Rough figures, taken from calculations and perturbed at random.

For the 3D migration barrier of W migration by the interstitial mechanism in ZnSe (F-43m, zinc-blende, charge +3, unpaired electrons: 3), approximate HSE06 yields about 1.50 eV.
The association energy for Be_Ga^-1 + Ga_As^+1 + h⁺ → (Be_Ga-Ga_As)^+1 (positive = bound) for the (Be_Ga–Ga_As) defect complex in GaAs, according to approximate HSE06, is 0.48 eV.
Checked the approximate HSE06 association energy for Al_Ga^0 + Zn_Ga^0 → (Al_Ga-Zn_Ga)^0 (positive = bound) for the (Al_Ga–Zn_Ga) defect complex in GaN and got about 0.0 eV.
The value we adopt for the approximate HSE06 trap level E_t − E_v (+6/+5) of a N_O center in monoclinic HfO2 (remark: the host may rearrange around N_O(+6); N_O(+6) may not be converged; N_O(+5) may not be converged) is 0.26 eV.
In this work, the work per unit area to rigidly separate the interface for the Ta2Se/ML molybdenum disulfide junction at the approximate r2SCAN+rVV10 level is about 0.40 J/m^2.
For the VBO (PbFI − GaSe) of 1L-gallium selenide/1L-PbFI (remark: this method failed a lab check: barrier for holes), approximate r2SCAN+rVV10 with HSE06 band edges yields about -1.04 eV.
What does approximate r2SCAN give for the minimum energy found with respect to the nearest pair for charge +2 and defect–defect distance 4.7 Å of the (F_O–Ga_Mg) defect complex in MgO? about -0.42 eV.
Evaluating the CBO (Si0.65625Ge0.34375 − Si0.875Sn0.125) for Si0.875Sn0.125/Si0.65625Ge0.34375 on Si0.75Ge0.25(001) with approximate HSE06 + spin-orbit coupling gives about -0.11 eV.
At the approximate HSE06 level, the trap level E_t − E_v (+1/0) for Mg on Si's site next to interstitial Li in α-quartz SiO2 (P3221) is 1.32 eV.
With approximate r2SCAN, the grain-boundary segregation free energy ΔG_seg for Pd with Ba in solid solution (850 K) is about -1.14 eV.
Within approximate HSE06, the metastable trap level E_t − E_v (0/-1) for the (Ge_Al–Ti_Al) defect complex in AlN comes to 3.52 eV.
What does approximate r2SCAN with HSE06 band edges give for the p-type barrier height of largely disordered HfPb deposited on a-Al2O3, interfacial oxygen 7 nm⁻² (remark: a learned potential made the glass; doubtful)? about 4.50 eV.
System: In for Si in plane 3 (site 1, with 4 Si as neighbours) at a contact of amorphous Ti0.50Si0.50 on Si, sample 11; functional: approximate r2SCAN (VASP, unrelaxed, k points: 4, spin orbit: False); change in electron Schottky barrier height: 0.32 eV.
For crystalline hafnium nitride deposited on a-HfSiO4, interfacial oxygen 4.5 nm⁻² (remark: a learned potential made the glass), the unrelaxed W_ad at the approximate r2SCAN level of theory is 3.4 J/m^2.
The approximate r2SCAN+rVV10 with HSE06 band edges data give the VBO (CaI2 − MgO) for P-3m1 CaI2(0001) on Fm-3m MgO(100) as about -0.46 eV.
